Surrogate-model predictions

We ran estimated HSE06 on the 1NN complex of one S atom in place of a host O atom with one Hf atom in place of a host Al atom in θ-Al2O3 (remark: shallow levels aren't counted) and found that its +1/0 transition level relative to the CBM (downward) is 1.32 eV.